Estimates from a network trained on simulations.

Crystal & Theory & Remark & Static relative permittivity \\
\hline
a-In₃₉Zn₁.₂O₅₉.₈ & ML-r2SCAN & a learned potential made the glass & 15.9 \\